Neural-network predictions for possibly hypothetical materials (not simulated directly).

| Crystal | Space group | System | Method | Remark | Result |
|---|---|---|---|---|---|
| orthorhombic In4Al2S9(130) surface | Cmc2_1, #36 | - | ML-r²SCAN+rVV10 | - | surface energy 0.54 J/m² |
| triclinic FeZrF6 | P-1, #2 | at 300 K | ML-r2SCAN meta-GGA | - | isotopically pure lattice thermal conductivity 1.71 W/(m K) |
| monoclinic VCo5Pt4(001) surface | C2/m, #12 | - | ML-r2SCAN meta-GGA | - | surface energy 1.78 J/m² |
| amorphous aluminum hafnium lanthanum oxide (Al0.69Hf0.26La0.05O1.63) | - | - | ML-r2SCAN meta-GGA | a learned potential made the glass | static dielectric constant 12.2 |
| a-Zr-N (12 at.% N, balance Zr, ρ = 2.444 g/cm³) | - | - | ML-r²SCAN+rVV10 | a learned potential made the glass | Young's modulus 94 GPa |
| β-Al0.25In0.25Ga1.5O3/β-(Al0.25Ga0.75)2O3 on a (010) β-Al1.5In0.5O3 substrate | - | - | an ML model of a dielectric-dependent hybrid with spin–orbit coupling | this method failed a lab check | hole barrier from the first layer into the second -0.06 eV |
| I-42d ZnGeP2(100) on Pnma Cs2S(100) | - | - | ML-r²SCAN+rVV10 with HSE06 band edges | - | valence offset (film less substrate) 0.30 eV |
| tetragonal Li2NaF4 | P4_122, #91 | - | ML-r²SCAN+rVV10 | - | bulk modulus 50.8 GPa |
| triclinic Zn4Ni2OF11 | P1, #1 | - | ML-r²SCAN+U | - | hole mass 12.4 m_e |
| YCuOTe | P4/nmm | interstitial Al | an ML model of the study of a defect (r²SCAN, against HSE06's band edges) | further charges may be stable | defect's formation energy in mid-gap, under the growth that favours it 5.17 eV |
| Ni2In3 contact to Ge(110) | - | - | ML-r2SCAN meta-GGA | - | interface energy 0.80 J/m² |
| trigonal GeSi2N4(11-21) surface | P-3, #147 | - | ML-r2SCAN meta-GGA | - | ionization potential 5.59 eV |